Learned estimates of DFT results:

Formula  Method  Remark  Ideal work of separation (W_sep) [J/m^2]
SrSn2As2 (0001) deposited on Bi2Se3 (0001)  ML-r2SCAN+rVV10  this method failed a lab check  0.36
PrPt2 (110) deposited on Sc2O3 (110)  ML-r2SCAN+rVV10  this method failed a lab check  1.74
AgYTe2 (101) deposited on Cs2Se3 (110)  ML-r2SCAN+rVV10  this method failed a lab check  0.38
NiSb2 (101) deposited on ZnGa2Te4 (100)  ML-r2SCAN+rVV10  this method failed a lab check  0.52